These calculated values have been blurred a little, so none is exact.

The approximate r²SCAN number for the transition level above valence band (0/-2) of N on O's site next to interstitial H in monoclinic HfO2 (P21/c) is 3.3 eV.
This section concerns F on O's site next to Ga on Zr's site in monoclinic ZrO2 (P21/c) (remark: the host may rearrange around F_O–Ga_Zr(+2)), whose transition level above valence band (+2/+1) in approximate PBE0 is about 0.7 eV.
At the approximate r²SCAN level, the transition level above valence band (+3/+2) for the nitrogen–strontium complex (N_O–Sr_La) in hexagonal La2O3 (remark: the host may rearrange around N_O–Sr_La(+2)) is about 0.86 eV.
If approximate r²SCAN is used for the carbon–magnesium complex (C_Si–Mg_Si) in beta-N4Si3 (remark: some electrons of C_Si–Mg_Si(-4) may be the host's own; C_Si–Mg_Si(-4) may not be converged), the resulting transition level above valence band (-2/-4) is 4.69 eV.
Entry for the arsenic–carbon complex (As_C–C_i) in cubic C (Fd-3m, No. 227): approximate r²SCAN transition level above valence band (+2/+1) = -0.35 eV.
For the iron–sulfur complex (Fe_Ga–S_O) in β-Ga2O3, approximate HSE gives the transition level above valence band (+2/0) as 1.5 eV.
